1. Fe2Zr8O19 in P-4m2: ML-r²SCAN lattice contribution to the permittivity ε_latt 43.2
2. CaSn in #62: ML-r²SCAN interband contribution to ε2 at 2 eV 19.4
3. Ba2Cu2Zn3 in C2/m: ML-r²SCAN second-order elastic constant C33 72 GPa
4. Nd2ZnTi3S10 in I-4m2: ML-r²SCAN effective d33 along the optimum direction 1.9 pC/N
5. Ca12Y in #139: ML-r²SCAN Fermi-level density of states 1.18 per eV per atom
6. CoHfRuW in #216: ML-r²SCAN atomization energy per atom 6.57 eV atom⁻¹
7. CuMg3Zn in #12: ML-r²SCAN L* value 92.2
8. BaCa2PdY in #123: ML-r²SCAN interband contribution to ε2 at 2 eV 11.1
9. GdMnNi in P-4: ML-r²SCAN interband ε2 averaged over 800–2500 nm 37.2
10. CuHoO8W2 in #146: ML-r²SCAN max. phononic bandgap width 85 cm-1
11. Be4P6SeN12 in I-43m: ML-r²SCAN mean phonon frequency 636 cm-1
12. Ir6O40Sb9 in #139: ML-r²SCAN DOS(EF) (with SOC) 0.179 per eV per atom
13. AlGeHSr in #156: ML-r²SCAN largest electromechanical coupling k_t² 2.93 %
14. Ag2InScSe4 in #31: ML-HSE06 predicted minimum direct band gap 2.02 eV
15. cubic SnF3(110)/hexagonal ZrNi3(10-11), lattice match 2: ML-r2SCAN+rVV10 shortest distance across the interface 1.99 Å
16. Ag4Pd3Pt in #12: ML-r²SCAN volume-normalised absorption cross-section of a small spherical particle in water over 400–700 nm 20.3 μm²/μm³
17. Al3BIrScSnY3 in #174: ML-r²SCAN volume-normalised absorption cross-section of a small spherical particle in water over 400–700 nm 13.8 μm²/μm³
18. BaPd2Pt4Sr in #38: ML-r²SCAN Fermi-level density of states 0.566 per eV per atom
19. Br2Cl4K2S in #87: ML-r2SCAN+rVV10 shifted to the HSE06 gap ideal solar cell efficiency η (thickness L = 0.5 μm, direct absorption) 5.7 %
20. As8Be2Hg2KP3Si4 in #82: ML-r²SCAN splitting between the lowest and second-lowest conduction bands 0.13 eV
21. GeS3Sn in #14, substitutional F on the S site (F_S), at the chemical potential limit most favorable to the defect: ML-r2SCAN+rVV10 with HSE06 band edges (remark: further charges may be stable) energy of formation for net charge -1 with the electron chemical potential at the VBM 1.94 eV
22. F2INaPb in #63: ML-r2SCAN + spin-orbit coupling spin-splitting coefficient αVB 0.0000 eV Å
23. PtRb2 in #225: ML-r²SCAN splitting between the lowest and second-lowest conduction bands 1.77 eV
24. Ca4Eu6O13Rh2Se in #143: ML-r²SCAN TMF 53 K